Machine-learning estimates, not calculations

ML-predicted DFT-HSE06 run on cubic O3Sc2 (Ia-3), W_{Sc}-Hf_{Sc} complex (remark: shallow levels aren't counted) finished: (3+/2+) defect level above the top of the valence band = 2.8 eV
ML-predicted DFT-HSE06 run on β-Ga2O3 (C2/m), Sn_{Ga}-Nb_{Ga} complex finished: E_b for Fermi level at the host's own trapped hole's level (positive if bound) = -0.66 eV
estimated DFT-HSE06 run on rutile GeO2 (P42/mnm), V_{Ge}-O_{Ge} complex (remark: shallow levels aren't counted) finished: (1-/2-) defect level above the top of the valence band = 1.49 eV
ML-DFT-HSE06 run on wurtzite AlN (P63mc), Na on Al's site next to Sn on Al's site (remark: shallow levels aren't counted) finished: (2+/1+) defect level above the top of the valence band = 0.03 eV
ML-predicted DFT-HSE06 run on monoclinic HfO2 (P21/c), interstitial Be next to interstitial Ni finished: E_b for E_F at the CBM (positive if bound) = 0.43 eV
ML-DFT-HSE06 run on 4H-SiC (P63mc), F on C's site next to interstitial Mn finished: E_b for F_{C}^{•} + Mn_{i}^{•} ⇌ (F_{C}–Mn_{i})^{••} (positive if bound) = 1.18 eV
ML-estimated DFT-HSE06 run on alpha-quartz O2Si, N_{i}-F_{i} complex finished: E_b for F_{i}′ + N_{i}^{•} ⇌ (F_{i}–N_{i})^{×} (positive if bound) = 2.6 eV
surrogate DFT-HSE06 run on h-BN (P63/mmc), Mg_{B}-C_{B} complex finished: E_b for E_F at the VBM (positive if bound) = 0.15 eV
ML-estimated DFT-HSE06 run on monoclinic HfO4Zr (Pc), V_{Hf}-Sb_{Hf} complex, chemically ordered alloy finished: E_b for Sb_{Hf}^{•} + V_{Hf}′′′′ ⇌ (Sb_{Hf}–V_{Hf})′′′ (positive if bound) = 0.97 eV
ML-estimated DFT-HSE06 run on diamond cubic Si, B_{Si}-Ag_{Si} complex finished: E_b for neutral defects (positive if bound) = 0.8 eV
surrogate DFT-HSE06 run on C (Fd-3m), Ga on C's site next to Pt on C's site (remark: shallow levels aren't counted) finished: (1+/0) defect level above the top of the valence band = 2.07 eV
surrogate DFT-HSE06 run on monoclinic O2Zr (P21/c), Sr_{Zr}-P_{Zr} complex finished: E_b for P_{Zr}^{•} + Sr_{Zr}^{×} ⇌ (P_{Zr}–Sr_{Zr})^{•} (positive if bound) = 1.35 eV
surrogate DFT-HSE06 run on zinc blende AsGa, Li_{i}-Ni_{Ga} complex finished: E_b for E_F at the CBM (positive if bound) = 0.38 eV
estimated DFT-HSE06 run on zinc blende SZn, nitrogen diffusing interstitially, q = 0 finished: migration barrier = 1.62 eV
estimated DFT-r2SCAN run on fluorite-type CaF2, migration of the Nb_{Ca}–V_{Ca} pair, q = -2 finished: migration barrier = 2.42 eV
ML-DFT-HSE06 run on diamond-cubic Ge (Fd-3m), Cl_{i}-Pt_{Ge} complex finished: E_b for Pt_{Ge}′ + Cl_{i}^{•} ⇌ (Pt_{Ge}–Cl_{i})^{×} (positive if bound) = 1.03 eV